Calculated results with some random noise added

compound  space group  system  theory  remark  result
tetragonal SrTiO3  I4/mcm  La on Sr's site next to a vacancy of Sr  approximate HSE06  sensitive to the host's soft mode; the perfect host can distort, which the reference lacks; La_Sr–v_Sr(+1) has rearranged away from the named sites; the host may rearrange around La_Sr–v_Sr(+1); the host may rearrange around v_Sr(0)  binding energy of the complex (Fermi level at the host's own trapped hole's level, energy released on pairing) 0.04 eV
ferroelectric orthorhombic hafnium oxide  -  substitutional La impurity at the Hf site  approximate HSE06  the host may rearrange around La_Hf(+1); the host may rearrange around La_Hf(+2)  E(+/2+) - E_VBM 0.68 eV